Estimates, from a fitted model

# ML-estimated band gap energy [eV]; ML-estimated melting point [kelvin]; ML-estimated thermal conductivity [W/m·K]
orthorhombic Mn0.4Cd0.6GeN2 (Pna21, no. 33), 2.2 1495 9.8
AlGa4AgSe8, 2.2 1234 1.16
tetragonal Tl6SeBr4 (P4/mnc, no. 128), 1.9 686 0.320
Tm(AgTe)3, 0.56 1204 0.419
holmium oxybromide (HoOBr), 5.6 1703 3.44
NaEuGeS4, 1.9 1108 1.46
PrZnBi0.05Sb0.95O, 1.0 1690 2.06
CBr2O, 4.5 253 1.69